Task: estimate the ML-r²SCAN result for a Pb2PtSr2(001) slab (C2/m).
Answer: γ_surf 0.6 J/m^2